Machine-learning estimates for known or invented materials (not calculations):

Task: estimate the ML-r²SCAN with HSE06's shift result for amorphous Sb70P30 oxide (remark: a learned potential made the glass; this method failed a lab check).
Answer: estimated Tauc gap 3.53 eV